formula  space group  method  result
Bi<sub>2</sub>Pb<sub>3</sub>S<sub>6</sub>  P2/m  ML-r2SCAN+rVV10  vibrational contribution to the free energy at 100 K 16 meV per atom
ThTi6Mn6  P6/mmm  ML-r²SCAN  interband contribution to ε<sub>2</sub> at 5 eV 9
RhBiS2  R-3m  ML-r²SCAN  absorption cross section per unit volume of a small sphere in water from 700 to 1350 nm 6.3 μm²/μm³
Li<sub>5</sub>Ni<sub>2</sub>Au<sub>5</sub>  C2/m  ML-r²SCAN  maximum local spin magnetic moment μ<sub>spin</sub> within a sphere 0.6 Bohr magnetons